compound & symmetry & method & VB1–VB2 splitting in the spin channel of the VBM [eV] \\
\hline
CoPtO3 & R-3 & ML-r²SCAN+U & 0.00 \\